Machine-learning estimates, not calculations

Task: estimate the ML-estimated HSE06 result for W substituting for Hf in the first coordination shell of an extra Fe atom between lattice sites in HfO2 [Pca21] (remark: shallow levels aren't counted).
Answer: -4/-6 ionization level above the VBM 5.78 eV